* Hf₂InPbO₄ in #186: ML-r2SCAN+D4 crystallographic density Dx 9.7 g/cm3
* Sr₃Cu₄V₄ in #71: ML-DFT-r2SCAN crystallographic density Dx 5.22 g/cm3
* CH2O2F2·HF in P-1: ML-r2SCAN+rVV10 shifted to the HSE06 gap predicted absorption threshold measured from the band-gap energy 0.307 eV
* CsBO2 in R-3c: ML-DFT-r2SCAN average sound speed v_avg 1.65 km/s